ML estimates for known or invented materials (not first-principles results).

At the ML-r²SCAN+rVV10 level, the TaS2/PtTe2 monolayer junction shows a Wad (unrelaxed) of 0.36 J/m^2. At the ML-r²SCAN level, TiAu3Al2 in P63/mmc shows a modulus of rigidity of 38.2 GPa. According to ML-HSE, C12H4Fe2Br2Cl4 in C2/c, monoclinic has an estimated E_gap of 2.61 eV. At the ML-r²SCAN level, LaAu2Zn in Pnma, orthorhombic shows a K0 of 89 GPa. According to ML-r²SCAN, Ba2HgTaO6 in Fm-3m, cubic (remark: without LO-TO splitting) has a highest-frequency Γ mode without LO–TO splitting of 753 cm-1. At the ML-r²SCAN+rVV10 level, a neutral Se vacancy in MnTlSe in P4/nmm (Se-rich) shows a formation enthalpy of 3.28 eV. At the ML-HSE level, Mg4Ga3Al5O16 in R32 shows a high-frequency dielectric constant ε∞ of 3.05. At the ML-r²SCAN level, CuP in F-43m shows a bare plasma frequency ωpl of 7.85 eV.